None of the values below was calculated or measured; each is a machine-learned estimate of what the named method would yield. Some random noise has been added.

This section concerns one F atom in place of a host Ge atom and substitutional Cu on neighbouring sites in germanium (remark: all defects neutral), whose pairwise binding energy in ML-estimated HSE06 is 1.39 eV.
Question: For one H atom in an interstitial position at the interface that Si(111) forms with Lu (hcp) (remark: an idealized interface), what is the segregation energy (negative when the best interface site is more stable than a site inside the semiconductor) in ML-estimated r2SCAN? Answer: -1.31 eV.
Method: ML-estimated r2SCAN; property: interface segregation energy (referenced to the dopant inside the semiconductor, negative if the best interface site attracts it); structure: interstitial B placed at the amorphous Nb0.9Ti0.1O2.45-on-SiGe(001) interface (remark: an idealized interface; a learned potential made the glass); value: about -3.53 eV.
For P on the Y sublattice adjacent to an interstitial Mo atom in Y2O3 (Ia-3), the ML-estimated HSE06 neutral complex binding energy is 3.0 eV.
Next is Sr(001) in contact with BaO-ended cubic perovskite-type BaZrO3(001) across an interface containing an amount of H equivalent to 0.50 ML (remark: not checked against measurements), where ML-estimated r2SCAN puts the film-substrate work of separation (including relaxation, with the impurity remaining on the surface where it is more stable) at 0.7 J/m2.
